Within ML-r2SCAN+rVV10, Mo(110) on ZrO2(−111) (baddeleyite structure) (remark: this method failed a lab check) is found to have an interfacial work of separation of 1.85 J/m^2.